Rough figures, taken from calculations and perturbed at random

1. wurtzite ZnO (P63mc), vacancy of O next to a vacancy of Zn: approximate HSE06 (remark: at or just beyond a band edge in HSE06) transition level below conduction band (0/-2) 0.25 eV